Surrogate-model predictions

Q: What does ML-r2SCAN+rVV10 give for rock-salt HoS (100) covered by cubic La (100)?
A: The work of separation is 1.56 J/m².

Q: What does ML-r2SCAN+rVV10 give for hexagonal Ti (0001) covered by hexagonal LiPd (0001)?
A: The work of separation is 4.61 J/m².

Task: estimate the ML-r2SCAN+rVV10 result for P213 PtAl(110) on Pm-3m FeNi3(110).
Answer: work of separation 4.01 J/m²

Q: What does ML-r2SCAN+rVV10 give for hexagonal TaSi2 (0001) covered by cubic ZrRu (100)?
A: The work of separation is 4.89 J/m².

Q: What does ML-r2SCAN+rVV10 give for P63/mmc Ta2GaC(0001) on Fm-3m Ba2MgWO6(111) (remark: this method failed a lab check: work of separation)?
A: The work of separation is 1.49 J/m².

Q: What does ML-r2SCAN+rVV10 give for fcc Pt (100) covered by orthorhombic HfSi (001)?
A: The work of separation is 4.99 J/m².

Q: What does ML-r2SCAN+rVV10 give for zircon-type HfSiO4 (100) covered by orthorhombic InVO4 (010)?
A: The work of separation is 2.34 J/m².

Task: estimate the ML-r2SCAN+rVV10 result for rhombohedral BiAlO3 (11-20) covered by Heusler Co2FeSi (110) (remark: this method failed a lab check: work of separation).
Answer: work of separation 2.07 J/m²

Q: What does ML-r2SCAN+rVV10 give for trigonal SiO2 (01-11) covered by cubic V3Si (110) (remark: this method failed a lab check: work of separation)?
A: The work of separation is 2.8 J/m².

Q: What does ML-r2SCAN+rVV10 give for Pnma Pd3B(001) on Fm-3m LaSb(100)?
A: The work of separation is 1.95 J/m².

Task: estimate the ML-r2SCAN+rVV10 result for tetragonal NiF2 (100) covered by rhombohedral Bi (01-12) (remark: this method failed a lab check: work of separation).
Answer: work of separation 0.35 J/m²

Q: What does ML-r2SCAN+rVV10 give for C2/m TiO(201) on I4/mmm Sm2O2Te(103) (remark: this method failed a lab check: work of separation)?
A: The work of separation is 2.11 J/m².